Learned estimates of DFT results for materials that may not exist:

a Ni4B3 contact to InGaAs2 (001) was studied in ML-r2SCAN, where its interface energy equals 1.30 J/m².